melt-quenched amorphous Te79S17Sb4
functional: ML-r²SCAN+D3
remark: a learned potential made the glass
estimated band gap excluding tail states: 0.9 eV

MgCu2 on CdZnTe2(110)
functional: ML-r2SCAN meta-GGA
interfacial energy γ: 0.4 J m-2

interface of NaSbO3 with Sr0.5Pb0.5Sn0.25Ti0.75O3 grown on SrTiO3(001)
functional: an ML model of a dielectric-dependent hybrid+SOC
remark: this method failed a lab check
conduction band discontinuity ΔEc (positive if higher in Sr0.5Pb0.5Sn0.25Ti0.75O3): 1.2 eV

La-terminated La2SiO5(010)/Sb(0001) interface
functional: ML-r²SCAN+rVV10 with HSE06 band edges
electron Schottky barrier: 3.1 eV

triclinic Co2ScWO6 in P1
functional: ML-r²SCAN+U and HSE06
electronic dielectric constant: 5.0

BaLa2NiO5 in Immm
functional: ML-r²SCAN+U and HSE06
static dielectric constant κ: 33

monolayer TiS3 on a Bi(0001) electrode
functional: ML-r²SCAN+rVV10
unrelaxed work of adhesion: 0.4 J m-2

interface of In0.9375Ga0.0625As0.875P0.125 with In0.25Al0.75As0.5625Sb0.4375 grown on InAs(001)
functional: ML-HSE06+SOC
remark: this method failed a lab check
conduction band discontinuity ΔEc (positive if higher in In0.25Al0.75As0.5625Sb0.4375): 1.1 eV

I4/mmm SrO2(001) covered by P-4m2 AlInAs2(112) [zincblende (110)]
functional: ML-r²SCAN+rVV10 with HSE06 band edges
valence band discontinuity ΔEv (positive if higher in AlInAs2): 1.4 eV

cubic Mn in I-43m, dilute Sr impurity
functional: ML-r2SCAN meta-GGA
enthalpy of solution from the pure element: 2.5 eV

trigonal YMg3Pt12 in P312
functional: ML-r2SCAN meta-GGA
modulus of rigidity: 74 GPa

Fm-3m Cu(100)/Cc Cu2GeS3(010) interface
functional: ML-r²SCAN+rVV10 with HSE06 band edges
remark: this method failed a lab check
electron Schottky barrier: 0.4 eV